crystal & space group & functional & adsorption energy of CO by RPBE [eV] \\
\hline
Hf$_{2}$TiIn$_{3}$ (2 0 1) & Cmmm & ML-RPBE & -1.8 \\